The following values are all machine-learning estimates of the named functional's results, rather than calculations or measurements. Some random noise has been added.

The short answer is that the ML-estimated r2SCAN segregation energy per atom (most stable interface position minus a position inside the semiconductor) for substitutional B on the Si site at the interface of Si(110) with an overlayer of ScAl3 (remark: an idealized interface) is -1.2 eV.
The value we adopt for the ML-estimated r2SCAN segregation energy (dopant energy at the best interface site minus that inside the semiconductor) of interstitial Hf at the junction of Hf5Si3 and Ge(001) (remark: an idealized interface) is about -3.5 eV.
For one Na atom in an interstitial position at the interface between BaGe (relaxed from COD 2311050) and Si(111) (remark: an idealized interface), the ML-estimated r2SCAN interfacial segregation energy (energy at the preferred interface site, taking the semiconductor interior as zero) is about -1.0 eV.
The predicted segregation energy (minimum dopant energy over interface sites minus its energy within the semiconductor) for a single Nb interstitial at the interface of Cr on SiGe(110) (remark: an idealized interface), using ML-estimated r2SCAN, is about -2.4 eV.
[ML-estimated r2SCAN] The dopant segregation energy for a single In atom replacing Si at the interface between amorphous Zn0.7Zr0.3O1.3 and Si(001) (remark: an idealized interface; a learned potential made the glass) is 0.2 eV.
The dopant segregation energy for an interstitial W atom at the interface of Si(110) with an overlayer of TiAl2 (remark: an idealized interface), according to ML-estimated r2SCAN, is -1.98 eV.
For a single Co interstitial located at the Si(110)/TaIr3 boundary (remark: an idealized interface), we find the ML-estimated r2SCAN interfacial segregation energy (energy at the preferred interface site, taking the semiconductor interior as zero) to be -1.3 eV.
The dopant segregation energy obtained with ML-estimated r2SCAN for an extra Fe atom between lattice sites located at the Si(111)/Sc5Si3 boundary (remark: an idealized interface) is -3.2 eV.
For the Nb/Si(001) interface with the S_i defect (remark: an idealized interface), the ML-estimated r2SCAN dopant segregation energy is -1.73 eV.
Note on an interstitial C atom sitting between the Mg (hcp) film and the Si(001) surface (remark: an idealized interface): interface segregation energy with ML-estimated r2SCAN is about -2.0 eV.
In ML-estimated r2SCAN, the segregation energy (best interface site versus semiconductor bulk, negative values favour pile-up) associated with an interface between TiAl2 and Si(111) containing the P-on-Si substitution (remark: an idealized interface) is -0.71 eV.
For the interfacial dopant segregation energy of the CaGe/Si(001) interface with interstitial B (remark: an idealized interface), ML-estimated r2SCAN yields about -2.6 eV.
Based on ML-estimated r2SCAN, the interfacial segregation energy for the S_i defect at the SiGe(001) face beneath a layer of amorphous HfO1.22N0.52 (remark: an idealized interface; a learned potential made the glass) is estimated at about -1.59 eV.
In the case of one Sb atom in place of a host Ge atom at an interface site in the amorphous Al0.8Y0.2O1.5/Ge(001) stack (remark: an idealized interface; a learned potential made the glass), the segregation energy (minimum dopant energy over interface sites minus its energy within the semiconductor) from ML-estimated r2SCAN is 0.0 eV.
Based on ML-estimated r2SCAN, the interface segregation energy (referenced to the dopant inside the semiconductor, negative if the best interface site attracts it) for the Ti3Sb (relaxed from COD 1531827)/Si(001) interface with a single Ti interstitial (remark: an idealized interface) is estimated at -1.83 eV.
Checked the ML-estimated r2SCAN interface segregation energy for interstitial Pd at an interface site in the amorphous Sc0.9Al0.1O1.5/Si(001) stack (remark: an idealized interface; a learned potential made the glass) and got -0.2 eV.
ML-estimated r2SCAN segregation energy (minimum dopant energy over interface sites minus its energy within the semiconductor) for an interface between RhGa and Si(001) containing the B_i defect (remark: an idealized interface): -3.3 eV.
